# Values estimated by a neural network (not simulated directly)

Formula, Space group, Case, Theory, Remark, Result
IrGe2, C2/m, -, ML-DFT-r2SCAN, -, Im ε_inter at ħω = 5 eV 15.2
GaP(110) covered by PdCoO2(01-12), -, -, ML-r²SCAN+rVV10, -, shortest interfacial contact distance 1.87 Å
cubic GdPd4Au, F-43m, -, ML-DFT-r2SCAN, -, figure of merit ρ0λ 14.3 ×10⁻¹⁶ Ω m²
tetragonal W3TiFe2, P4/mmm, -, ML-DFT-r2SCAN, -, Im ε_inter at ħω = 3 eV 20.6
monoclinic palladium(II) sulfide (PdS), C2/m, -, ML-r²SCAN+rVV10 shifted to the HSE06 gap, -, long-wavelength birefringence 0.45
LiBa4Mo2N7, P2/c, -, ML-r²SCAN shifted to the HSE06 gap, -, Abbe value 10.8
tetragonal CsCu2TaS4, P-42m, -, ML-DFT-r2SCAN, -, predicted minimum vertical band gap in the presence of SOC 2.44 eV
Ag6Nb2O7, C2/c, -, ML-DFT-HSE06, -, magnetization M 0.000 μB/atom
orthorhombic InTi3N5, Cmcm, -, ML-r²SCAN + SOC, -, conduction-band spin splitting 0.0 meV
rhombohedral SrBaIrSi, R3m, -, ML-r²SCAN+rVV10, -, light transmittance τv of a 10 nm layer 43.7 %
rhombohedral sulfur(IV) oxide (SO2), R-3m, "N-on-S substitution, defect formation energy minimized over growth conditions", ML-r²SCAN+rVV10 with HSE06 band edges, further charges may be stable, formation energy E_f of the defect with charge 0 for a Fermi level at the top of the valence band 3.14 eV
K2SrP2O7, P21/c, -, ML-DFT-r2SCAN, -, 44 component of the elastic stiffness tensor in Voigt notation 25.1 GPa